rhombohedral AlMn3Ba2(10-17) (R-3m) by ML-r2SCAN => work function 2.41 eV
orthorhombic LaCaGe3 (Cmcm) by ML-r2SCAN => incompressibility 59 GPa